## Cs3La2ScS6 in C2/m
ML-r2SCAN+rVV10 shifted to the HSE06 gap results
predicted onset above band gap: 0.372 eV

## UCsI4Cl2 in C2, No. 5
ML-r2SCAN+U shifted to the HSE06 gap results
predicted onset above band gap: 0.082 eV

## C11H9CeN2O7 in P-1
ML-r2SCAN+rVV10 shifted to the HSE06 gap results
predicted onset above band gap: 0.099 eV

## CaNCl2 in Cm
ML-r2SCAN shifted to the HSE06 gap results
predicted onset above band gap: 0.133 eV